ML-r2SCAN meta-GGA gives AgAuO4Ru (space group Cmmm, orthorhombic) a bulk modulus of 108 GPa. ML-r²SCAN+rVV10 predicts that PbSbTl2 (space group Pbcm, orthorhombic) has a bulk modulus of 38.1 GPa. ML-r²SCAN+rVV10 predicts that AcInNd4RuZn2 (space group F-43m, cubic) has a bulk modulus of 60 GPa. ML-r2SCAN meta-GGA gives MoFe6As (space group P4/mmm) a bulk modulus of 156 GPa.